Surrogate-model predictions

Formula & Symmetry & System & Functional & Remark & Result \\
\hline
theta-Al2O3 & - & C atom occupying an O site next to substitutional P on the O sublattice & ML-estimated HSE06 & - & energy gain upon C_O(+2) + P_O(+1) → C_O–P_O(+3) 2.9 eV \\
3C-SiC & F-43m & Cr at a site normally held by Si immediately neighbouring In occupying one C site & ML-HSE06 & shallow levels aren't counted & +3/+2 ionization level above the VBM 0.03 eV \\